bilayer Hf5P2Te4 was studied in ML-r²SCAN+rVV10 (remark: this method failed a lab check), where its work of separation equals 0.379 J/m².